ML-DFT-r2SCAN gives the (100) surface of Ir3In (Pmmn, orthorhombic) a work function of 4.92 eV. ML-DFT-r2SCAN gives the (103) surface of ScTcNi (Imma, orthorhombic) a work function of 3.93 eV.